Estimates from a network trained on simulations for known or invented materials

tetragonal CaCr$_2$Si$_2$Ni$_9$Ge$_9$Pd in I4/m by ML-r²SCAN -> volume 13.9 Å³/atom
K3U3Fe2NiCl24 in P-4 by ML-r2SCAN+U+rVV10 -> volume 28.2 Å³/atom